crystal, space group, case, theory, result
BaTeF6, C2/m, "(20-1) surface, from the bulk band edges", ML-HSE, electron affinity χ 2.27 eV
ScZn₁₆SnW, Ibam, -, ML-r²SCAN, absorptive part of the interband relative permittivity at 0.75 eV 64